* tetragonal Y2Au3Zn4Al [P-4m2, no. 115]: ML-vdW-DF-cx ΔEf -0.52 eV per atom
* La3Ni2N4 [C2/m]: ML-DFT (r2SCAN) ΔEf -1.05 eV per atom
* cubic Ba4CuTi3O12 [Im-3m, no. 229]: ML-DFT (r2SCAN) ΔEf -2.91 eV per atom
* GdBi3O6 [Cc]: ML-DFT (r2SCAN) ΔEf -1.85 eV per atom
* monoclinic Mg2Ag4In3 [C2/m, no. 12]: ML-DFT (r2SCAN) ΔEf -0.09 eV per atom
* tetragonal Th3Nb6AlN4 [I-4, no. 82]: ML-DFT (PBEsol) ΔEf -0.95 eV per atom
* hexagonal ordered VTe0.5Se1.5 [P-6m2, no. 187]: ML-hybrid DFT (HSE06) ΔEf -0.76 eV per atom
* tetragonal SiGe2S4 [P4/mmm, no. 123]: ML-r2SCAN+rVV10 ΔEf -0.31 eV per atom
* rhombohedral Ba4Ta2Al [R-3m, no. 166]: ML-DFT (r2SCAN) ΔEf 0.10 eV per atom
* triclinic Y3Ti2Mn3F15 [P-1, no. 2]: ML-r2SCAN+U ΔEf -3.54 eV per atom
* rhombohedral La7BCl12 [R-3, no. 148]: ML-r2SCAN+rVV10 ΔEf -2.29 eV per atom
* rhombohedral TiTaN3 [R3c, no. 161]: ML-DFT (r2SCAN) ΔEf -1.40 eV per atom